# Values estimated by a neural network for materials that may not exist

[ML-DFT-r2SCAN] Sr₇CuMo₆O₂₃ (Amm2, No. 38): estimated energy gap = 0.00 eV
[ML-DFT-r2SCAN] Cu2BeTc6Te3S8 (C2/c): estimated energy gap = 0.74 eV
[ML-DFT-r2SCAN] LaNiGeH (P4/nmm): estimated energy gap = 0.00 eV
[ML-DFT-r2SCAN] KCa2V4As4Br2 (I4/mmm): estimated energy gap = 0.00 eV
[ML-DFT-r2SCAN] Y4Zr10TaN15 (P21/m): estimated energy gap = 0.00 eV
[ML-DFT-r2SCAN] Ti₃Al₅Fe₇Sn₂Rh₃ (P4mm, No. 99): estimated energy gap = 0.00 eV
[ML-DFT-r2SCAN] Zr₄RhHf (Cmmm, No. 65): estimated energy gap = 0.00 eV
[ML-DFT-r2SCAN] TiNiPd₂ (P6₃/mmc, No. 194): estimated energy gap = 0.00 eV